Mg8Pt6Sc (R-3) was studied in ML-r²SCAN, where its interband ε_2 at 2 eV equals 15.1. Within ML-r²SCAN, LaPd4CuGa2 (R-3m) is found to have an interband ε_2 at 2 eV of 11.5. LaAgMg4 (Ibam) was studied in ML-r²SCAN, where its interband ε_2 at 2 eV equals 15.6. Within ML-r2SCAN+rVV10, Al4Se (I4/m) is found to have an interband ε_2 at 2 eV of 31.4.